Learned estimates of DFT results for known or invented materials.

ML-DFT (r2SCAN) predicts that LiZnRhF6 (P-31c) has a hole polaron coupling constant (Froehlich alpha) of 10.1.
ML-r2SCAN+rVV10 and r2SCAN predicts that orthorhombic BiTe2H9C5N2O8 (Cmc21, No. 36) has a hole polaron coupling constant (Froehlich alpha) of 5.9.
ML-DFT (r2SCAN) gives Mg10Cd5Te12S3 (R3m) a hole polaron coupling constant (Froehlich alpha) of 1.38.
ML-DFT (r2SCAN) gives orthorhombic Ir2S3 (Pbcn, No. 60) a hole polaron coupling constant (Froehlich alpha) of 0.075.
ML-DFT (r2SCAN) predicts that Ag2F3 (C2/c) has a hole polaron coupling constant (Froehlich alpha) of 4.3.
ML-r2SCAN+rVV10 and r2SCAN gives triclinic CaCS4 (P-1, No. 2) a hole polaron coupling constant (Froehlich alpha) of 2.31.
ML-r2SCAN+rVV10 and r2SCAN predicts that Sr3US6 (R-3c) has a hole polaron coupling constant (Froehlich alpha) of 2.81.
ML-r2SCAN+rVV10 and r2SCAN predicts that orthorhombic SrLaAgTe2Se (Cmcm, No. 63) has a hole polaron coupling constant (Froehlich alpha) of 1.38.